A fitted model's guesses for possibly hypothetical materials (not calculations)

When a N vacancy (V_N) in Cu2GaPN4 (space group Pmn21, orthorhombic) is calculated with ML-DD-RSH-CAM (remark: further charges may be stable), the (0/1-) thermodynamic transition level above the valence band edge is 2.03 eV.
We ran ML-r²SCAN with HSE06 band edges on In-site Mg (Mg_In) in AuInS2 (space group P-4m2, tetragonal) (remark: further charges may be stable) and found that its (0/1-) thermodynamic transition level above the valence band edge is 0.07 eV.
We ran ML-r²SCAN with HSE06 band edges on Ge-site Al (Al_Ge) in Cu2ZnGeS4 (space group I-4, tetragonal) (remark: further charges may be stable) and found that its (0/1-) thermodynamic transition level above the valence band edge is 0.07 eV.
When Zn vacancy in CdZnS2 (space group Pna21) is calculated with ML-r²SCAN+rVV10 with HSE06 band edges (remark: further charges may be stable), the (0/1-) thermodynamic transition level above the valence band edge is 1.01 eV.
When Al-site Mg (Mg_Al) in Al2(CN2)3 (space group R-3c, rhombohedral) is calculated with ML-DD-RSH-CAM (remark: further charges may be stable), the (0/1-) thermodynamic transition level above the valence band edge is 1.20 eV.
When O-site C (C_O) in Ba2Ge3O8 (space group C2/m, monoclinic) is calculated with ML-DD-RSH-CAM (remark: further charges may be stable), the (0/1-) thermodynamic transition level above the valence band edge is 3.95 eV.
We ran ML-r²SCAN with HSE06 band edges on a Nb vacancy (V_Nb) in YNbO4 (space group C2/c, monoclinic) (remark: further charges may be stable) and found that its (0/1-) thermodynamic transition level above the valence band edge is 2.12 eV.
We ran ML-HSE06 hybrid DFT on Mg-site Ni (Ni_Mg) in MgCd7Te8 (space group F-43m, cubic) (remark: further charges may be stable) and found that its (0/1-) thermodynamic transition level above the valence band edge is 1.25 eV.
When La-site Zr (Zr_La) in Li6LaAs3 (space group P63mc, hexagonal) is calculated with ML-HSE06 hybrid DFT (remark: further charges may be stable), the (0/1-) thermodynamic transition level above the valence band edge is 1.33 eV.
We ran ML-HSE06 hybrid DFT on a Li vacancy (V_Li) in Li2MoO4 (space group Fddd, orthorhombic) (remark: further charges may be stable) and found that its (0/1-) thermodynamic transition level above the valence band edge is 1.01 eV.
We ran ML-HSE06 hybrid DFT on Ca on the Sc site (Ca_Sc) in Ca2ScGaO5 (space group Ima2, orthorhombic) (remark: further charges may be stable) and found that its (0/1-) thermodynamic transition level above the valence band edge is 0.54 eV.
We ran ML-DD-RSH-CAM on Ga on Zr's site in Zr2SeS3 (space group C2/m) (remark: further charges may be stable) and found that its (0/1-) thermodynamic transition level above the valence band edge is 0.29 eV.
When an O vacancy (Vac_O) in BaCa2V2O8 (space group R-3, rhombohedral) is calculated with ML-DD-RSH-CAM (remark: further charges may be stable), the (0/1-) thermodynamic transition level above the valence band edge is 6.12 eV.
When an Y vacancy (V_Y) in AgYTeS (space group Cc, monoclinic) is calculated with ML-r²SCAN+rVV10 with HSE06 band edges (remark: further charges may be stable), the (0/1-) thermodynamic transition level above the valence band edge is 0.14 eV.
We ran ML-r²SCAN+rVV10 with HSE06 band edges on Ge on the N site (Ge_N) in Mg2GaGeN (space group P21/m, monoclinic) (remark: further charges may be stable) and found that its (0/1-) thermodynamic transition level above the valence band edge is 0.14 eV.
We ran ML-HSE06 hybrid DFT on interstitial H in Ag2Ti4O9 (space group C2/m) (remark: further charges may be stable) and found that its (0/1-) thermodynamic transition level above the valence band edge is 3.00 eV.
When Al-site Mg (Mg_Al) in AgAlSeS (space group Cc, monoclinic) is calculated with ML-HSE06 hybrid DFT (remark: further charges may be stable), the (0/1-) thermodynamic transition level above the valence band edge is 0.18 eV.
We ran ML-r²SCAN with HSE06 band edges on Ge on the Al site (Ge_Al) in Al2GeS4 (space group C2/m, monoclinic) (remark: further charges may be stable) and found that its (0/1-) thermodynamic transition level above the valence band edge is 0.62 eV.
We ran ML-r2SCAN meta-GGA on Pd on a lattice site (Pd_Si) in Si (space group Fd-3m, cubic) (remark: further charges may be stable) and found that its (0/1-) thermodynamic transition level above the valence band edge is 0.81 eV.
When Mg-site Li (Li_Mg) in AgMg2InS4 (space group I-42m, tetragonal) is calculated with ML-r²SCAN with HSE06 band edges (remark: further charges may be stable), the (0/1-) thermodynamic transition level above the valence band edge is 0.70 eV.
We ran ML-HSE06 hybrid DFT on Ge on Se's site in Sc3InSn2Se8 (space group C2/m) (remark: further charges may be stable) and found that its (0/1-) thermodynamic transition level above the valence band edge is 0.33 eV.
When Ga-site Mg (Mg_Ga) in GaP (space group F-43m, cubic) is calculated with ML-DD-RSH-CAM (remark: further charges may be stable), the (0/1-) thermodynamic transition level above the valence band edge is 0.05 eV.
When Ba-site K (K_Ba) in Ba7Zr(BO3)6 (space group R-3, rhombohedral) is calculated with ML-r²SCAN with HSE06 band edges (remark: further charges may be stable), the (0/1-) thermodynamic transition level above the valence band edge is 1.44 eV.
We ran ML-HSE06 hybrid DFT on Zn on Cd's site in Be3CdSe4 (space group Pca21) (remark: further charges may be stable) and found that its (0/1-) thermodynamic transition level above the valence band edge is 3.23 eV.
We ran ML-r²SCAN with HSE06 band edges on Li on Zn's site in Zn3O(SO4)2 (space group P21/m) (remark: further charges may be stable) and found that its (0/1-) thermodynamic transition level above the valence band edge is 1.33 eV.
When a Si vacancy (V_Si) in Ge9Si (space group Cmcm, orthorhombic) is calculated with ML-HSE06 hybrid DFT (remark: further charges may be stable), the (0/1-) thermodynamic transition level above the valence band edge is 0.28 eV.
We ran ML-HSE06 hybrid DFT on Zn-site Li (Li_Zn) in ZnMgMo2N4 (space group I-4, tetragonal) (remark: further charges may be stable) and found that its (0/1-) thermodynamic transition level above the valence band edge is 0.07 eV.
We ran ML-DD-RSH-CAM on Sc on the Mg site (Sc_Mg) in MgScAlSe4 (space group P4122, tetragonal) (remark: further charges may be stable) and found that its (0/1-) thermodynamic transition level above the valence band edge is 2.41 eV.
When Sc on the S site (Sc_S) in ScIn5S9 (space group P63cm, hexagonal) is calculated with ML-DD-RSH-CAM (remark: further charges may be stable), the (0/1-) thermodynamic transition level above the valence band edge is 2.26 eV.
When Mg-site Li (Li_Mg) in Mg3(AlO3)2 (space group Pnnm, orthorhombic) is calculated with ML-r²SCAN with HSE06 band edges (remark: further charges may be stable), the (0/1-) thermodynamic transition level above the valence band edge is 1.69 eV.
We ran ML-r²SCAN with HSE06 band edges on a Rb vacancy (V_Rb) in RbZn2(HPO4)(PO4) (space group P-1, triclinic) (remark: further charges may be stable) and found that its (0/1-) thermodynamic transition level above the valence band edge is 1.64 eV.
When S-site Sb (Sb_S) in SrS2 (space group C2/c, monoclinic) is calculated with ML-r²SCAN+rVV10 with HSE06 band edges (remark: further charges may be stable), the (0/1-) thermodynamic transition level above the valence band edge is 1.50 eV.